ML estimates (not simulated directly)

crystal & space group & theory & remark & κ_min [W/m·K] \\
\hline
AgCrAtS4 & Imma & ML-DFT-r2SCAN & probably metallic, and in good metals electrons carry most of the heat & 0.54 \\
Ca3YNi8 & R3m & ML-DFT-r2SCAN & probably metallic, and in good metals electrons carry most of the heat & 0.9 \\
MnRu4Ga3 & Im-3m & ML-DFT-r2SCAN & probably metallic, and in good metals electrons carry most of the heat & 1.2 \\
PdSi6Ge2 & P-62m & ML-DFT-r2SCAN & probably metallic, and in good metals electrons carry most of the heat & 1.0 \\
KAlO2 (potassium aluminate) & P-4m2 & ML-DFT-r2SCAN & - & 1.4 \\
YNi2Ge2 & I4/mmm & ML-DFT-r2SCAN & probably metallic, and in good metals electrons carry most of the heat & 0.9 \\
RbNa6(BO3)2F & P-1 & ML-DFT-r2SCAN & - & 1.1 \\
Cr5O2(VO4)2 & P-1 & ML-r2SCAN+U & - & 2.0 \\